Surrogate-model predictions

a film of tetragonal MoSi2(101) on cubic BaSnO3(100) was studied in ML-estimated r²SCAN+rVV10 (remark: this method failed a lab check: work of separation), where its work of interfacial separation equals 2.7 J/m². Fm-3m CaF2(111) on R-3 MnTiO3(01-12) was studied in ML-estimated r²SCAN+rVV10, where its work of interfacial separation equals 0.9 J/m². Within ML-estimated r²SCAN+rVV10, In(101) on MgF2(100) (rutile structure) (remark: this method failed a lab check: a work of adhesion's change between two substrates) is found to have a work of separation (WoS) of 0.3 J/m². a film of orthorhombic RbO(001) on tetragonal PbTiO3(100) was studied in ML-estimated r²SCAN+rVV10, where its work of interfacial separation equals 0.5 J/m². Within ML-estimated r²SCAN+rVV10, a film of tetragonal MoSi2(101) on CrB-type NiB(110) is found to have a work of interfacial separation of 3.4 J/m². a film of trigonal Zr5Te6(11-20) on face-centered cubic Pd(111) was studied in ML-estimated r²SCAN+rVV10, where its work of interfacial separation equals 3.2 J/m². a film of hexagonal Zn(0001) on olivine-type BeAl2O4(010) was studied in ML-estimated r²SCAN+rVV10 (remark: this method failed a lab check: work of separation), where its work of interfacial separation equals 0.8 J/m². a film of orthorhombic TaNi3(100) on hexagonal Ru(10-10) was studied in ML-estimated r²SCAN+rVV10, where its work of interfacial separation equals 5.6 J/m². Within ML-estimated r²SCAN+rVV10, the Ga(010)–ZnTiO3(10−14) (ilmenite type) interface (remark: this method failed a lab check: a work of adhesion's change between two substrates) is found to have a work of separation (WoS) of 0.8 J/m². P4/mmm FePd(001) on P63mc MgTe(10-10) was studied in ML-estimated r²SCAN+rVV10 (remark: this method failed a lab check: work of separation), where its work of interfacial separation equals 1.2 J/m². Within ML-estimated r²SCAN+rVV10, a film of fcc Cu(100) on monoclinic InNbO4(010) (remark: this method failed a lab check: work of separation) is found to have a work of interfacial separation of 1.3 J/m². Within ML-estimated r²SCAN+rVV10, a film of α-W(111) on scheelite-type CaWO4(001) (remark: this method failed a lab check: work of separation) is found to have a work of interfacial separation of 1.8 J/m². Within ML-estimated r²SCAN+rVV10, a film of L12 PaIr3(111) on face-centered cubic Au(100) is found to have a work of interfacial separation of 3.2 J/m². a film of C49 HfGe2(010) on cubic SrPd2(100) was studied in ML-estimated r²SCAN+rVV10, where its work of interfacial separation equals 2.8 J/m². Within ML-estimated r²SCAN+rVV10, a film of orthorhombic PtGe2(101) on cubic KBr(110) (remark: this method failed a lab check: work of separation) is found to have a work of interfacial separation of 0.4 J/m². Within ML-estimated r²SCAN+rVV10, a film of trigonal PtSe2(0001) on tetragonal TeO2(110) (remark: this method failed a lab check: work of separation) is found to have a work of interfacial separation of 0.2 J/m². a film of rhombohedral BaTiO3(11-20) on SiO2(100) [P41212] was studied in ML-estimated r²SCAN+rVV10, where its work of interfacial separation equals 3.2 J/m². Within ML-estimated r²SCAN+rVV10, a film of face-centered cubic Au(111) on rhombohedral BaSnF6(11-20) (remark: this method failed a lab check: work of separation) is found to have a work of interfacial separation of 0.4 J/m². a film of cubic BaMoO3(100) on orthorhombic CaSnO3(010) was studied in ML-estimated r²SCAN+rVV10 (remark: this method failed a lab check: work of separation), where its work of interfacial separation equals 2.8 J/m². Within ML-estimated r²SCAN+rVV10, Pm-3m NbRh3(110) on Fd-3m LaRh2(111) is found to have a work of interfacial separation of 3.3 J/m². Within ML-estimated r²SCAN+rVV10, a film of orthorhombic NbB(001) on CrSi2-type NbGe2(10-10) is found to have a work of interfacial separation of 3.4 J/m². Within ML-estimated r²SCAN+rVV10, a film of cubic Nb3Pt(110) on hexagonal NbN(10-10) is found to have a work of interfacial separation of 4.2 J/m². Within ML-estimated r²SCAN+rVV10, a film of 413 MAX phase AlTi4N3(0001) on cubic HfO2(111) (remark: this method failed a lab check: work of separation) is found to have a work of interfacial separation of 2.2 J/m². Within ML-estimated r²SCAN+rVV10, a film of monoclinic NbTe2(10-1) on orthorhombic V2C(010) is found to have a work of interfacial separation of 1.9 J/m². I4/mmm In(101) on Pnnm Ti2Se(010) was studied in ML-estimated r²SCAN+rVV10, where its work of interfacial separation equals 2.1 J/m². a film of cubic TaIr3(100) on orthorhombic ZrGe2(001) was studied in ML-estimated r²SCAN+rVV10, where its work of interfacial separation equals 4.4 J/m². Within ML-estimated r²SCAN+rVV10, a film of hexagonal LaCu2(10-11) on tetragonal Nb4N5(100) is found to have a work of interfacial separation of 2.4 J/m². Within ML-estimated r²SCAN+rVV10, a film of tetragonal TiAl(001) on orthorhombic GdScO3(001) (remark: this method failed a lab check: work of separation) is found to have a work of interfacial separation of 2.7 J/m². a film of D03 LaMg3(100) on tetragonal Pd4Se(001) was studied in ML-estimated r²SCAN+rVV10, where its work of interfacial separation equals 4.1 J/m². a film of monoclinic Co2Al9(011) on 4H SiC(0001)B was studied in ML-estimated r²SCAN+rVV10 (remark: this method failed a lab check: work of separation), where its work of interfacial separation equals 3.3 J/m². a film of face-centered cubic Pd(110) on trigonal CaCd2As2(0001) was studied in ML-estimated r²SCAN+rVV10 (remark: this method failed a lab check: work of separation), where its work of interfacial separation equals 2.5 J/m². Pm-3m NdHg(110) on Ia-3 Tm2O3(110) was studied in ML-estimated r²SCAN+rVV10 (remark: this method failed a lab check: work of separation), where its work of interfacial separation equals 2.3 J/m².